{"compound": "tetragonal Ba2MgGe2O7", "space_group": "P-42_1m", "system": "Mg-on-Ba antisite (Mg(Ba))", "method": "ML-r²SCAN with HSE06 band edges", "remark": "further charges may be stable", "transition level above valence band (+1/0) [eV]": 1.12}
{"compound": "cubic Na2Li3Rh25S40", "space_group": "F-43m", "method": "ML-HSE06 hybrid DFT", "estimated band gap [eV]": 1.10}
{"compound": "CaGe2 on InP(001)", "method": "ML-r2SCAN meta-GGA", "interface energy [J/m²]": -0.29}
{"compound": "tetragonal Mn3SiC", "space_group": "I4/mcm", "system": "Si and Mn on each other's sites, charge: 0", "method": "ML-r2SCAN meta-GGA", "energy to exchange two nearby atoms [eV]": 2.91}
{"compound": "amorphous Si45Hf28Al27 oxynitride with 50% N", "method": "ML-r²SCAN+rVV10", "remark": "a learned potential made the glass", "Young's modulus [GPa]": 164}
{"compound": "rhombohedral TlBiSe2", "space_group": "R-3m", "method": "ML-r²SCANh", "formation energy [eV per atom]": -0.52}
{"compound": "YVO4 (110) (I4_1/amd) deposited on ZnO (10-10) (P6_3mc)", "method": "ML-r²SCAN+rVV10 with HSE06 band edges", "valence offset (film less substrate) [eV]": -1.54}
{"compound": "CaPtN2", "space_group": "P3m1", "method": "ML-HSE06 hybrid DFT", "estimated band gap [eV]": 1.27}